Source of all values: a machine-learned model estimating the named method's output, not calculations or measurements. Some random noise has been added.

With the ML-HSE06 functional, the pair stabilization energy (energy saved by combining two neutral defects into a neutral complex) for AlN containing an empty N lattice site and Bi on the Al sublattice as nearest neighbours works out to 3.16 eV.
Next is the amorphous Y0.8Sr0.2O1.4/Si(001) interface with interstitial Cl (remark: an idealized interface; a learned potential made the glass), where ML-r2SCAN puts the dopant segregation energy (best interface site relative to the semiconductor interior, negative if the interface is preferred) at about -5.28 eV.
With exchange and correlation described by ML-HSE06, the binding energy for N on the O sublattice in the first coordination shell of interstitial N in rutile TiO2 (remark: all defects neutral) is about 3.0 eV.
The binding energy (separated minus paired, all defects neutral) obtained with ML-HSE06 for one Li atom in place of a host Si atom with the Cu_Ge substitutional defect as its nearest neighbour in SiGe (F-43m) is 1.17 eV.
Question: For an interstitial O atom in the interfacial region of Mo3Ga/Si(001) (remark: an idealized interface), what is the segregation energy (dopant energy at the best interface site minus that inside the semiconductor) in ML-r2SCAN? Answer: -0.8 eV.
If you need the neutral-pair binding energy (positive when the pair is more stable than its separate neutral parts) for Zr at an interstitial site and one H atom in place of a host O atom on neighbouring sites in hexagonal La2O3, ML-HSE06 gives about 1.9 eV.
Within the ML-r2SCAN approximation, the interface segregation energy (lowest-energy interface site minus semiconductor bulk site) for substitutional Ga on the Si site at the interface between Er and Si(111) (remark: an idealized interface) takes the value -1.1 eV.
Checked the ML-HSE06 neutral-pair binding energy for Pt on the Si sublattice as a nearest neighbour of the Sc-on-Si substitution in orthorhombic Si2N2O and got 0.75 eV.
With exchange and correlation described by ML-HSE06, the binding energy (energy released when two neutral defects form a neutral pair) for a complex of interstitial Cu and interstitial Ni at nearest-neighbour separation in SiGe, ordered as zinc blende (the real alloy is random) is 0.6 eV.
If ML-HSE06 is used for the nearest-neighbour configuration of a single La atom replacing Zr and the H interstitial in HfZrO4 (Pc), the resulting defect binding energy (pair and separate parts all uncharged, positive means bound) is 4.9 eV.
This section concerns RuAl(110)/β-silicon nitride-type Si3N4(10-10) with 12.7 atoms/nm² of C between film and substrate (remark: not checked against measurements), whose interfacial work of separation in ML-r2SCAN is about 1.8 J/m².
Checked the ML-HSE06 complex binding energy (sum of the two neutral formation energies minus that of the neutral pair) for a single Se atom replacing Si in the first coordination shell of one Cr atom in an interstitial position in SiGe (F-43m) and got about 0.6 eV.
The ML-r2SCAN+rVV10 prediction for the relaxed separation work (lower of the values for leaving the impurity on the film or on the substrate) of the interface between Pb(001) and TaN(110) (rock salt structure) containing B at a coverage of 1.44 ML (remark: this method has passed no lab check, and failed one on pairs that react) is 1.4 J/m2.
The ML-HSE06 value of the neutral-state binding energy for a complex of a substitutional Pt atom and an extra Ni atom between lattice sites at nearest-neighbour separation in diamond is 4.9 eV.
Using ML-HSE06, we find that the defect-pair binding energy (all species neutral, positive for attraction) for a vacancy left by a missing Ce atom and the Co interstitial on neighbouring sites in fluorite CeO2 is 4.9 eV.
As for an overlayer of Ti(0001) on β-YF3-type YF3(001) with C at 8.0 atoms per nm² at the buried interface (remark: not checked against measurements), the relaxed film-substrate work of separation with ML-r2SCAN comes out at 2.01 J/m2.
For the C_Si substitutional defect placed at the TiNi3-on-Si(111) interface (remark: an idealized interface), the best-site segregation energy (interface minus semiconductor interior) at the ML-r2SCAN level of theory is -0.70 eV.
